Estimates for ideal, clean interfaces

ML-estimated r2SCAN+rVV10 predicts that the cubic V3Si(110)/tetragonal SnO2(100) interface (remark: this method failed a lab check: work of separation) has a W_sep of 4.74 J m-2.
ML-estimated r2SCAN+rVV10 gives Cmcm HfGe2(010) on Pnma Ca2Si(001) (remark: this method failed a lab check: work of separation) a W_sep of 1.64 J m-2.
ML-estimated r2SCAN+rVV10 gives the face-centered cubic Rh(100)/trigonal Co2AlSi2(01-11) interface a W_sep of 5.22 J m-2.
ML-estimated r2SCAN+rVV10 gives the trigonal Ag2F(01-11)/Fe2P-type Pd2Si(11-21) interface a W_sep of 1.79 J m-2.
ML-estimated r2SCAN+rVV10 predicts that the tetragonal TiAlN2(110) [rock salt (100)]/cubic YSe(100) interface has a W_sep of 0.84 J m-2.
ML-estimated r2SCAN+rVV10 predicts that Fm-3m ZrN(100) on Pm-3m ScRh3(110) has a W_sep of 3.2 J m-2.
ML-estimated r2SCAN+rVV10 predicts that the tetragonal NbAs(103)/hexagonal YSi2(11-20) interface has a W_sep of 1.61 J m-2.
ML-estimated r2SCAN+rVV10 predicts that the cubic LaPt2(110)/hexagonal Cd(0001) interface has a W_sep of 2.07 J m-2.
ML-estimated r2SCAN+rVV10 gives R-3c RhF3(0001) on C2/c Nb2O5(100) a W_sep of 1.17 J m-2.
ML-estimated r2SCAN+rVV10 predicts that the A15 Cr3Si(111)/trigonal HfS2(0001) interface (remark: this method failed a lab check: work of separation) has a W_sep of 1.93 J m-2.
ML-estimated r2SCAN+rVV10 predicts that I4/mcm Nb5Ge3(110) on Pm-3m YZn(100) has a W_sep of 3.3 J m-2.
ML-estimated r2SCAN+rVV10 predicts that the AlB2-type ThNi2(0001)/tetragonal InBi(001) interface has a W_sep of 2.41 J m-2.
ML-estimated r2SCAN+rVV10 gives the Pb(111)/β-silicon nitride-type Si3N4(10−10) interface (remark: this method failed its lab check) a W_sep of 0.7 J m-2.
ML-estimated r2SCAN+rVV10 predicts that the L12 Ni3Si(100)/CsCl-type TiRe(110) interface has a W_sep of 5.9 J m-2.
ML-estimated r2SCAN+rVV10 gives Pm-3m TiRu(111) on P63/mmc CuS(0001) a W_sep of 3.97 J m-2.
ML-estimated r2SCAN+rVV10 gives the cubic AuZn(110)/cubic YP(100) interface a W_sep of 1.31 J m-2.
ML-estimated r2SCAN+rVV10 predicts that the orthorhombic antiperovskite Ba3GeO(010)/cubic MgS(100) interface has a W_sep of 0.74 J m-2.
ML-estimated r2SCAN+rVV10 predicts that the MgCu2-type NdPt2(111)/β-Ta2N(0001) interface has a W_sep of 4.17 J m-2.
ML-estimated r2SCAN+rVV10 gives the orthorhombic Zn2SnO4(001) [spinel (100)]/defect chalcopyrite ZnIn2Te4(100) interface a W_sep of 0.66 J m-2.
ML-estimated r2SCAN+rVV10 gives the cubic Ta3Al2C(110)/cubic SrF2(110) interface (remark: this method failed a lab check: work of separation) a W_sep of 0.99 J m-2.
ML-estimated r2SCAN+rVV10 predicts that the tetragonal CdSnP2(110)/tetragonal InGaP2(100) [zincblende (110)] interface has a W_sep of 1.75 J m-2.
ML-estimated r2SCAN+rVV10 gives the face-centered cubic Au(100)/hexagonal Ru(10-11) interface a W_sep of 3.41 J m-2.
ML-estimated r2SCAN+rVV10 gives the cubic CeO2(110)/palmierite-type Sr3V2O8(01-12) interface a W_sep of 1.27 J m-2.
ML-estimated r2SCAN+rVV10 gives the tetragonal CuAl2(101)/cubic RhSi(100) interface a W_sep of 2.77 J m-2.
ML-estimated r2SCAN+rVV10 predicts that the palmierite-type Ba3P2O8(0001)/orthorhombic BeSiN2(100) interface has a W_sep of 1.46 J m-2.
ML-estimated r2SCAN+rVV10 gives the orthorhombic PtGe2(010)/cubic CdTe(100) interface (remark: this method failed a lab check: work of separation) a W_sep of 0.63 J m-2.
ML-estimated r2SCAN+rVV10 predicts that the Au(111)/Sn-ended Zr2SnC(0001) interface (remark: this method has passed no lab check, and failed one on pairs that react) has a W_sep of 2.22 J m-2.
ML-estimated r2SCAN+rVV10 gives the hexagonal Nb3Se4(10-10)/trirutile-type Bi2MgO6(110) interface (remark: this method failed a lab check: work of separation) a W_sep of 3.87 J m-2.
ML-estimated r2SCAN+rVV10 predicts that the MgCu2-type NdPt2(110)/trigonal Ti3O(10-11) interface has a W_sep of 4.03 J m-2.
ML-estimated r2SCAN+rVV10 predicts that the trigonal TiTe2(0001)/rhombohedral Ba3Nb2O8(0001) interface (remark: this method failed a lab check: work of separation) has a W_sep of 0.3 J m-2.
ML-estimated r2SCAN+rVV10 gives the cubic TaIr3(110)/cubic MgAu(110) interface a W_sep of 3.53 J m-2.
ML-estimated r2SCAN+rVV10 gives the orthorhombic ScGe2(021)/tetragonal TiAl3(112) interface a W_sep of 2.29 J m-2.